These calculated values have been blurred a little, so none is exact

Formula & Case & Functional & Remark & Result \\
\hline
4H-SiC & complex of the H interstitial and the H interstitial at nearest-neighbour separation & approximate HSE06 & - & binding energy at E_F = the valence band's top -0.3 eV \\
α-Al2O3 & Ca on Al's site next to Hf on Al's site & approximate HSE06 & - & binding energy (positive if they attract) (Ca_Al(0) + Hf_Al(+1) → Ca_Al–Hf_Al(+1)) 0.31 eV \\
monoclinic HfO2 & 1NN complex of the Hf vacancy with the Nb_Hf substitutional defect & approximate HSE06 & the host may rearrange around Nb_Hf–v_Hf(+1); Nb_Hf–v_Hf can rearrange into a lower defect & +1/-3 thermodynamic level below the CBM 4.13 eV \\